# Approximate values from a learned model

Within ML-DFT (r2SCAN), Rh<sub>3</sub>PtSr<sub>3</sub> (C2/m) is found to have an energy of formation of -0.4 eV per atom. the Te impurity in Cu at T = 800 K was studied in ML-DFT (r2SCAN), where its free energy of segregation to grain boundaries equals -0.9 eV.